According to ML-r2SCAN+rVV10, the (100) surface of NH (space group C2/m) has a surface energy of 0.15 J/m2. At the ML-r2SCAN+U level, Ti2GeO5 (space group P4/nmm) shows a hole effective mass of 1.83 m0. According to ML-HSE, CaV2Te8Rh (space group P4mm) has a predicted energy gap of 0.00 eV. At the ML-r²SCAN level, the Pb3SnTe4(011) surface (space group Cmmm) shows an ionization energy of 4.58 eV. At the ML-r²SCAN level, Ba2CaSn2O7 (space group P21) (remark: without LO-TO splitting) shows a highest phonon wavenumber at q = 0 (without LO–TO splitting) of 720 cm⁻¹. At the ML-r2SCAN on a learned potential's paths level, interstitial Ag (Ag_i) diffusion in Ag2FeGeS4 (space group Pmn21) (ion charge: 1, path: the easiest) shows an activation energy for migration of 0.13 eV. At the ML-HSE level, Al on the Ti site (AlTi) in Ca2TiSnSi2O10 (space group P-1) (remark: further charges may be stable) shows a (+1/0) defect level above the top of the valence band of 0.94 eV. According to ML-r²SCAN, the (100) surface of Ti4C3N (space group Pm-3m) has a workfunction of 3.90 eV. According to an ML model of a learned potential, amorphous Si51Sr31Mg18 oxynitride with 36% N has a density ρ of 3.43 g/cm3. At the ML-r2SCAN with HSE06's shift level, amorphous S53Si31B16 oxide (remark: a learned potential made the glass; this method failed a lab check) shows a predicted optical gap E_opt from Tauc extrapolation of 7.11 eV. At the ML-r2SCAN+U level, Cu2Ti5O11 (space group P1) shows a shear modulus μ of 40.6 GPa. At the ML-r2SCAN0 level, La2W3O12 (space group P-421m) shows a formation energy from the elements of -2.86 eV atom⁻¹.